# Values estimated by a neural network for known or invented materials

1. francium tantalum oxide Fr2TaO4 (Pnma): ML-HSE06 estimated band gap E_g 3.0 eV
2. Zr3Nb2TeWO16 (Cm): ML-G0W0 with spin-orbit coupling estimated band gap E_g 4.5 eV
3. CuZn(CrO4)2 (P21/c): ML-HSE06 estimated band gap E_g 3.2 eV
4. rubidium silver cerium chloride RbAgCeCl6 (P-31c): ML-HSE06 estimated band gap E_g 2.1 eV
5. C20H30Li2N2O12 (P-1): ML-GW (G0W0 from r2SCAN) estimated band gap E_g 5.8 eV
6. Mg4As2Se (R-3m): ML-HSE06+D3 estimated band gap E_g 1.7 eV
7. BiCdF6 (P-31c): ML-HSE06 estimated band gap E_g 0.2 eV
8. Ni8AgPIr4 (C2/m): ML-HSE06 estimated band gap E_g 0.0 eV